Rough figures, taken from calculations and perturbed at random

approximate HSE06 hybrid DFT gives a defect pair of La substituting for Hf and an O vacancy in monoclinic HfO2 a trap level Et − Ev (2−/1−) of 5.38 eV.